{"formula": "63.3Al2O3·10.1Sc2O3·10.1La2O3·16.5SiO2 glass", "xc": "ML-r2SCAN", "remark": "a learned potential made the glass", "estimated bandgap with tail states [eV]": 4.21}
{"formula": "Si0.51Sr0.3Al0.19O1.07N0.357 glass", "xc": "ML-r2SCAN", "remark": "a learned potential made the glass", "estimated bandgap with tail states [eV]": 3.36}
{"formula": "86.4MgO·9.1Al2O3·4.5Ta2O5 glass", "xc": "ML-HSE06", "remark": "a learned potential made the glass", "estimated bandgap with tail states [eV]": 4.70}
{"formula": "amorphous Si62Sr38 oxide", "xc": "ML-r2SCAN", "remark": "a learned potential made the glass", "estimated bandgap with tail states [eV]": 4.30}
{"formula": "76.6Al2O3·10.3La2O3·13.1SiO2 glass", "xc": "ML-r2SCAN", "remark": "a learned potential made the glass", "estimated bandgap with tail states [eV]": 4.16}
{"formula": "Ge37Si36S27 glass", "xc": "ML-r²SCAN+D3", "remark": "a learned potential made the glass", "estimated bandgap energy with band tails omitted [eV]": 1.51}
{"formula": "amorphous Sb21Te46Se33", "xc": "ML-HSE06", "remark": "a learned potential made the glass", "estimated bandgap energy with band tails omitted [eV]": 1.23}
{"formula": "Si0.88La0.12O1.484N0.304 glass", "xc": "ML-HSE06", "remark": "a learned potential made the glass", "estimated bandgap with tail states [eV]": 4.76}
{"formula": "amorphous Si88Ta7Al5 oxide", "xc": "ML-HSE06", "remark": "a learned potential made the glass", "estimated bandgap with tail states [eV]": 5.67}
{"formula": "Ge39Te47Se14 glass", "xc": "ML-r²SCAN+D3", "remark": "a learned potential made the glass", "estimated bandgap energy with band tails omitted [eV]": 1.00}
{"formula": "53.7SiO2·22Y2O3·24.4MgO glass", "xc": "ML-HSE06", "remark": "a learned potential made the glass", "estimated bandgap with tail states [eV]": 5.58}
{"formula": "Si6As17Te29S48 glass", "xc": "ML-r²SCAN+D3", "remark": "a learned potential made the glass", "estimated bandgap energy with band tails omitted [eV]": 1.48}
{"formula": "Si10As33S57 glass", "xc": "ML-HSE06", "remark": "a learned potential made the glass", "estimated bandgap energy with band tails omitted [eV]": 2.81}
{"formula": "amorphous Si53Sr47 oxynitride with 30% N", "xc": "ML-r2SCAN", "remark": "a learned potential made the glass", "estimated bandgap with tail states [eV]": 3.00}
{"formula": "amorphous Ga90Ta10 oxynitride with 21% N", "xc": "ML-HSE06", "remark": "a learned potential made the glass", "estimated bandgap with tail states [eV]": 3.49}
{"formula": "48.7SiO2·20.4Sc2O3·11.2Al2O3·19.7SrO glass", "xc": "ML-r2SCAN", "remark": "a learned potential made the glass", "estimated bandgap with tail states [eV]": 4.37}
{"formula": "56.1SiO2·23La2O3·16.5Al2O3·4.3Ta2O5 glass", "xc": "ML-r2SCAN", "remark": "a learned potential made the glass", "estimated bandgap with tail states [eV]": 4.38}
{"formula": "Sn19As42Sb4Te35 glass", "xc": "ML-HSE06", "remark": "a learned potential made the glass", "estimated bandgap energy with band tails omitted [eV]": 1.28}
{"formula": "Si0.77Ti0.23O1.217N0.522 glass", "xc": "ML-r2SCAN", "remark": "a learned potential made the glass", "estimated bandgap with tail states [eV]": 1.99}
{"formula": "Si0.69Sr0.24Mg0.07O1.542N0.098 glass", "xc": "ML-HSE06", "remark": "a learned potential made the glass", "estimated bandgap with tail states [eV]": 4.86}
{"formula": "Si8As42Se50 glass", "xc": "ML-r²SCAN+D3", "remark": "a learned potential made the glass", "estimated bandgap energy with band tails omitted [eV]": 1.75}
{"formula": "39.8Ta2O5·43.8SiO2·16.4Al2O3 glass", "xc": "ML-r2SCAN", "remark": "a learned potential made the glass", "estimated bandgap with tail states [eV]": 3.73}
{"formula": "25.6Al2O3·49.6SiO2·24.8La2O3 glass", "xc": "ML-r2SCAN", "remark": "a learned potential made the glass", "estimated bandgap with tail states [eV]": 4.39}
{"formula": "Ge23Si33As9Te35 glass", "xc": "ML-HSE06", "remark": "a learned potential made the glass", "estimated bandgap energy with band tails omitted [eV]": 1.52}